Estimated by a model fitted to DFT

formula	method	remark	work of separation [J/m²]
tetragonal Sr3Ti2O7(001) on top of trigonal SrZn2As2(10-11)	ML-r2SCAN+rVV10	-	0.56
hexagonal Tm(0001) on top of orthorhombic NiSi(111)	ML-r2SCAN+rVV10	-	3.98
I4/mcm W5Si3(100) on Fm-3m ZrC(100)	ML-r2SCAN+rVV10	-	3.36
orthorhombic Ti6Ge5(010) on top of body-centered cubic Na(100)	ML-r2SCAN+rVV10	-	1.11
tetragonal ZrSiS(001) on top of cubic TaC(100)	ML-r2SCAN+rVV10	-	0.83
orthorhombic MoGe2(001) on top of hexagonal Mg(10-11)	ML-r2SCAN+rVV10	-	2.34
I-4 Zr3Te(110) on R3m MoS2(0001)	ML-r2SCAN+rVV10	this method failed a lab check: work of separation	2.2
413 MAX phase AlTi4N3(0001) on top of cubic LaMg(100)	ML-r2SCAN+rVV10	-	2.39
cubic AcH2(111) on top of hexagonal TaB2(0001)	ML-r2SCAN+rVV10	-	2.55
rhombohedral BiI3(01-12) on top of rhombohedral Sb2Te3(0001)	ML-r2SCAN+rVV10	-	0.21
Pm-3n Mo3Si(100) on P-421c Pd4Se(100)	ML-r2SCAN+rVV10	-	4.53
hexagonal CdSe(11-20) on top of γ-Sr2GeSe4(010)	ML-r2SCAN+rVV10	-	0.47
CuAu-type NbIr(101) on top of cubic SrS(100)	ML-r2SCAN+rVV10	this method failed a lab check: work of separation	1.14
orthorhombic GeS(001) on top of tetragonal GeO2(100)	ML-r2SCAN+rVV10	-	0.42
hexagonal NbAu2(10-10) on top of t-HfO2(001)	ML-r2SCAN+rVV10	this method failed a lab check: work of separation	2.2
Ccce AuSn4(010) on R-3m CuGaO2(01-12)	ML-r2SCAN+rVV10	this method failed a lab check: work of separation	0.53
AlB2-type ThNi2(10-11) on top of cubic HfB12(100)	ML-r2SCAN+rVV10	-	3.97
C2/c SrGa4O7(100) on P63/mmc BaNiO3(10-10)	ML-r2SCAN+rVV10	-	1.24
trigonal MgO2H2(0001) on top of orthorhombic perovskite YScO3(100)	ML-r2SCAN+rVV10	-	0.79
orthorhombic CaTiO3(100) on top of cubic Si(110)	ML-r2SCAN+rVV10	-	1.96
trigonal CaZn2P2(10-11) on top of rhombohedral NaInS2(10-14)	ML-r2SCAN+rVV10	-	0.8
rhombohedral RbLuO2(10-14) on top of orthorhombic KCuO2(110)	ML-r2SCAN+rVV10	-	0.52
orthorhombic YGe3(010) on top of antifluorite Ir2P(110)	ML-r2SCAN+rVV10	-	3.52
orthorhombic ScGe(001) on top of orthorhombic CuTe(001)	ML-r2SCAN+rVV10	-	0.77